Surrogate-model predictions

According to estimated HSE06, the Ga_Hf-Ga_Hf pair in hafnon, HfSiO4 (remark: shallow levels aren't counted) has a thermodynamic 0/-1 level above the valence band of 1.17 eV.
According to ML-HSE06, Sr on Hf's site next to interstitial Mn in monoclinic HfO2 (remark: shallow levels aren't counted) has a E(+3/+2) − E_VBM of 0.97 eV.
According to ML-estimated HSE06, the Zr_B substitutional defect paired with a single Cl atom replacing N at nearest-neighbour distance in h-BN (space group P63/mmc) (remark: shallow levels aren't counted) has a E(+1/-1) − E_VBM of 4.66 eV.
According to ML-predicted HSE06, substitutional Sc on the La sublattice paired with a Zn_Al substitution in rhombohedral LaAlO3 (remark: shallow levels aren't counted) has a position of the +2/+1 level above the VBM of 0.17 eV.
According to ML-predicted HSE06, a complex of substitutional phosphorus on the aluminum sublattice and an extra, interstitial chlorine atom in α-Al2O3 (space group R-3c) (remark: shallow levels aren't counted) has a transition level above valence band (+2/+1) of 3.1 eV.
According to estimated HSE06, a single Ge atom replacing Si and Pd at a site normally held by Si on neighbouring sites in silicon (remark: shallow levels aren't counted) has a location of ε(+2/+1) above the valence band edge of 0.02 eV.
At the surrogate HSE06 level, oxygen on the nitrogen site beside nitrogen at a silicon site in beta-Si3N4 (remark: shallow levels aren't counted) shows a location of ε(-1/-2) above the valence band edge of 3.83 eV.
According to ML-predicted HSE06, a complex of Cu replacing a Ga atom and interstitial Na in wurtzite GaN (remark: shallow levels aren't counted) has a 0/-1 level, VBM-referenced of 1.09 eV.